Learned estimates of DFT results for possibly hypothetical materials (not calculations):

crystal	symmetry	system	method	remark	result
S4 Y2 Zn1	#62	Pt substituting for S (Pt_S), growth conditions giving the lowest defect formation energy	ML-r2SCAN with HSE06 band edges	further charges may be stable	formation energy with Fermi level in mid gap 2.8 eV
InxGa1−xN (x = 0.25)/AlxGa1−xN (x = 0.1875) interface (substrate: ZnO(0001))	-	-	ML-HSE06 + SOC	this method failed a lab check	electron barrier from the first layer into the second 0.8 eV
boron subarsenide	#166	-	ML-r²SCAN	without LO-TO splitting	top optical phonon 1002 cm-1
strontium tungstate(100) slab	#141	from the bulk band edges	ML-HSE	-	ionization energy 8.7 eV